Approximate values from a learned model for real and hypothetical materials.

Q: What does ML-DFT (r2SCAN) give for intermetallic CaPdSc [C2/m, #12]?
A: The energy of the lowest plasmon mode is 10 eV.

Task: estimate the ML-DFT (r2SCAN) result for intermetallic La2Ag2In [Cmmm, #65].
Answer: energy of the lowest plasmon mode 11 eV